Q: What does ML-r2SCAN+rVV10 give for tetragonal Se$_6$Si$_2$Zn$_2$ (P$\bar{4}$m2, No. 115)?
A: The r2SCAN-BTE orientationally averaged lattice thermal conductivity at 300 K in the isotopically pure limit is 9.1 W m⁻¹ K⁻¹.

Task: estimate the ML-r2SCAN+rVV10 result for TlSc5S8 (C2/m).
Answer: r2SCAN-BTE orientationally averaged lattice thermal conductivity at 300 K in the isotopically pure limit 1.43 W m⁻¹ K⁻¹

Q: What does ML-r2SCAN give for rhombohedral CaHg$_2$O$_2$ (R$\bar{3}$m, No. 166)?
A: The r2SCAN-BTE orientationally averaged lattice thermal conductivity at 300 K in the isotopically pure limit is 5.1 W m⁻¹ K⁻¹.

Q: What does ML-r2SCAN+rVV10 give for tetragonal Ba$_3$Sn$_2$ (P4$_3$2$_1$2, No. 96) (T = 300 K)?
A: The isotopically pure lattice thermal conductivity is 0.82 W m⁻¹ K⁻¹.

Q: What does ML-r2SCAN+rVV10 give for monoclinic B$_2$Ba$_3$Se$_6$ (C2/c, No. 15) (T = 300 K)?
A: The isotopically pure lattice thermal conductivity is 0.96 W m⁻¹ K⁻¹.

Task: estimate the ML-r2SCAN result for hexagonal BaKSb (P$\bar{6}$2m, No. 189) (T = 300 K).
Answer: isotopically pure lattice thermal conductivity 1.09 W m⁻¹ K⁻¹

Q: What does ML-r2SCAN give for monoclinic ClCrKO$_3$ (P2$_1$/c, No. 14) (temperature: 300)?
A: The r2SCAN-BTE orientationally averaged lattice thermal conductivity at 300 K in the isotopically pure limit is 0.57 W m⁻¹ K⁻¹.

Task: estimate the ML-r2SCAN result for NaYFeH6 (Pmmn) (temperature: 300).
Answer: r2SCAN-BTE orientationally averaged lattice thermal conductivity at 300 K in the isotopically pure limit 8.1 W m⁻¹ K⁻¹

Task: estimate the ML-r2SCAN+U result for CaFeCl4 (Cmmm) (at 300 K).
Answer: isotopically pure lattice thermal conductivity 2.43 W m⁻¹ K⁻¹

Q: What does ML-r2SCAN give for orthorhombic HgNa$_2$Te$_2$ (Ibam, No. 72) (T = 300 K)?
A: The isotopically pure lattice thermal conductivity is 0.45 W m⁻¹ K⁻¹.

Q: What does ML-r2SCAN give for tetragonal CrCuO$_6$Sn (P4$_2$nm, No. 102) (T = 300 K)?
A: The isotopically pure lattice thermal conductivity is 7.4 W m⁻¹ K⁻¹.

Q: What does ML-r2SCAN give for tetragonal CaP$_2$Si (P4$_1$2$_1$2, No. 92) (T = 300 K)?
A: The isotopically pure lattice thermal conductivity is 2.22 W m⁻¹ K⁻¹.